Formula, Space group, System, Functional, Remark, Result
Sr2CaSi36H36, P31c, at 300 K, ML-r2SCAN meta-GGA, -, kL (no isotope scattering) 2.9 W/(m K)
LaInO3/NaSbO3 on Sr0.5Pb0.5HfO3(001), -, -, an ML model of a dielectric-dependent hybrid+SOC, this method failed a lab check, valence band offset of LaInO₃ with respect to NaSbO₃ 0.6 eV
SnH₂F₂, Im3̄m, -, ML-r2SCAN+rVV10, -, shear modulus 11 GPa
Ga₂SbP(0 0 1) surface, I4̄2d, from the bulk band edges, ML-r2SCAN+rVV10, -, ionization energy 4.8 eV
Na6InAs3, P-1, -, ML-r2SCAN+rVV10, -, K0 27 GPa
Y₃ScAg₄Te₈(101̄3) surface, P3̄m1, -, ML-r2SCAN+rVV10, -, γ_surf 0.5 J/m^2
AgNbO₃/BiScO₃ heterostructure on a (001) PrScO₃ substrate, -, -, an ML model of a dielectric-dependent hybrid+SOC, this method failed a lab check, valence band offset of AgNbO₃ with respect to BiScO₃ 0.1 eV
tetragonal Pb₂ZrTiO₆ (110) [perovskite (100)] with a tetragonal HfH₂ (101) overlayer, -, -, ML-r2SCAN+rVV10 with HSE06 band edges, this method failed a lab check, n-SBH 0.3 eV
Zr3FeCoTeO8, P42/mnm, -, ML-HSE06 hybrid DFT, -, predicted bandgap 1.5 eV
Y16MnNi6AgPd, Pmmn, -, ML-r2SCAN meta-GGA, -, formation energy -0.3 eV per atom
CaZrO3/Ba0.5Pb0.5TiO3 on NdScO3(001), -, -, an ML model of a dielectric-dependent hybrid+SOC, this method failed a lab check, valence band offset of CaZrO₃ with respect to Ba₀.₅Pb₀.₅TiO₃ -1.4 eV
pyroxene-type BiGaO₃ (001) with an orthorhombic Hf₃AlN (010) overlayer, -, -, ML-r2SCAN+rVV10 with HSE06 band edges, this method failed a lab check, n-SBH 0.6 eV
Sc₄Ga₁₀CuPtRh, Imm2, -, ML-r2SCAN meta-GGA, -, K0 107 GPa
RbCa12Si4O18(SO4)2F, R-3m, -, ML-r2SCAN meta-GGA, without LO-TO splitting, top zone-centre optical mode 1154 cm⁻¹
TiThO4, I-4m2, "Ti migration by the interstitial mechanism, charge: 4, path: the easiest", ML-r2SCAN on a learned potential's paths, -, migration barrier Em 1.4 eV
Ra2Na2NiO2S2, I4/mmm, "(105) surface, from the bulk band edges", ML-r2SCAN meta-GGA, -, ionization energy 3.4 eV
Hf₂Cr₂CdCoB₅(2 1 0) surface, P4mm, -, ML-RPBE, -, OH adsorption energy (RPBE) -1.4 eV
Fe₄Ge₅, P4/m, -, ML-r2SCAN meta-GGA, -, predicted bandgap 0.0 eV
ThP₂In, P6₃/mmc, -, ML-r2SCAN meta-GGA, -, electron-phonon resistivity at 300 K 55 μΩ·cm
SrFe₂O₂, I4₁/amd, "Fe interstitial migration, ion charge: 1, path: the easiest", ML-HSE06 on a learned potential's paths, -, migration barrier Em 0.7 eV
rhombohedral BiAlO₃ (112̄0)/cubic KBr (100), -, -, ML-r2SCAN+rVV10, this method failed a lab check, work of interfacial separation 0.4 J/m^2
ZrCoGa₂(0 1 0) surface, Fmmm, -, ML-r2SCAN meta-GGA, -, work function Φ 4.1 eV
Ta3Y2S6, P63/mcm, -, ML-r2SCAN meta-GGA, without LO-TO splitting, top zone-centre optical mode 392 cm⁻¹
Cd2ZnNSH, Cc, -, ML-r2SCAN meta-GGA, -, shear modulus 24 GPa
BiGaO₃/Ba₀.₅Ca₀.₅Sn₀.₇₅Ge₀.₂₅O₃ heterostructure on a (001) BaZrO₃ substrate, -, -, an ML model of a dielectric-dependent hybrid+SOC, this method failed a lab check, valence band offset of BiGaO₃ with respect to Ba₀.₅Ca₀.₅Sn₀.₇₅Ge₀.₂₅O₃ 1.2 eV
cubic TbHg (110)/antifluorite Be₂C (111), -, -, ML-r2SCAN+rVV10, this method failed a lab check, work of interfacial separation 1.2 J/m^2
two-layer HfNI, -, -, ML-r2SCAN+rVV10, this method failed a lab check, interlayer separation energy 0.28 J/m^2
Sc₃In/GaN (101̄0) contact, -, -, ML-r2SCAN with HSE06 band edges, this method failed a lab check, n-SBH 0.7 eV
monolayer WSi2N4 on Ni(111), -, -, ML-r2SCAN+rVV10 with HSE06 band edges, this method failed a lab check, n-SBH 0.8 eV
TaN-terminated Ta₂N (112̄1)–Al (001) interface, -, -, ML-r2SCAN+rVV10, this method failed a lab check, work of separation (WoS) 3.1 J/m^2
LiIrSn₄, I4/mcm, "Li–Ir exchange defect, charge: 0", ML-r2SCAN meta-GGA, -, site-exchange energy for two neighboring atoms 1.3 eV
Ce5AcN6, C2/m, -, ML-HSE06 hybrid DFT, -, predicted bandgap 0.0 eV